crystal & space group & system & theory & remark & result \\
\hline
amorphous As$_{18}$Sb$_{6}$Te$_{54}$Se$_{22}$ & - & - & ML-r²SCAN+D3 & a learned potential made the glass & estimated bandgap without tail states 1.03 eV \\
crystalline NbZrN$_{2}$/a-Al$_{2}$O$_{3}$ interface, with 7 O/nm² at the interface & - & - & ML-r²SCAN & a learned potential made the glass; this method failed a lab check & eWF 5.21 eV \\
Cu2RuO6 & P21/m & (10-1) surface & ML-r²SCAN & - & work function 6.56 eV \\
CaSb$_{2}$O$_{6}$ & P6$_{3}$/mcm, #193 & (10$\bar{1}$3) face & ML-r²SCAN & - & surface energy 1.11 J m⁻² \\
Zn(10$\bar{1}$0)/single-layer Sb$_{2}$Te$_{3}$ & - & - & ML-r²SCAN+rVV10 with HSE06 band edges & this method failed a lab check & electron injection barrier -0.15 eV \\
In$_{2}$Ag$_{4}$As$_{2}$S$_{5}$ & P$\bar{1}$, #2 & - & ML-HSE & - & estimated energy gap 1.14 eV \\
Au(100)/single-layer HfSe$_{2}$ & - & - & ML-r²SCAN+rVV10 with HSE06 band edges & this method failed a lab check & electron injection barrier 0.27 eV \\
InAl$_{2}$N$_{3}$ & Cc, #9 & - & ML-HSE & - & high-frequency relative permittivity 4.85 \\
Bi$_{12}$SiO$_{20}$ & I23, #197 & native silicon interstitial, in the growth regime where the defect forms most readily & ML-r²SCAN with HSE06 band edges & further charges may be stable & midgap formation energy 2.18 eV \\
cubic PdAs$_{2}$(110)/orthorhombic Zn$_{2}$SnO$_{4}$(100) [spinel (110)] junction, fit 2 & - & - & ML-r²SCAN+rVV10 & this method failed a lab check & W$_{sep}$ 1.31 J m⁻² \\
LaCo2GaN & Cmcm & - & ML-r²SCAN & - & shear modulus of elasticity 63 GPa \\
In$_{0.25}$Ga$_{0.75}$As$_{0.8125}$P$_{0.1875}$/AlAsP (50% P) heterostructure, pseudomorphic on In$_{0.5}$Al$_{0.5}$P(001) & - & - & ML-HSE06+SOC & this method failed a lab check & valence band offset ΔE$_{v}$ (positive if lower in the second layer) 0.70 eV \\
amorphous 74TiO$_{2}$·26GeO$_{2}$ & - & - & ML-r²SCAN with HSE06's shift & a learned potential made the glass; this method failed a lab check & estimated optical gap E$_{opt}$ from Tauc extrapolation 4.17 eV \\
rhombohedral Ni$_{3}$Se$_{2}$(10$\bar{1}$1)/rhombohedral Sr$_{3}$P$_{2}$O$_{8}$(0001) & - & - & ML-r²SCAN+rVV10 with HSE06 band edges & this method failed a lab check & electron injection barrier 5.58 eV \\
Ag(111)/tungsten carbide-structured MoC(10$\bar{1}$1) interface & - & - & ML-r²SCAN+rVV10 & this method failed a lab check & W$_{sep}$ 2.33 J m⁻² \\
Fe$_{2}$IrBe & Imma, #74 & (121) face & ML-r²SCAN & - & surface energy 2.43 J m⁻² \\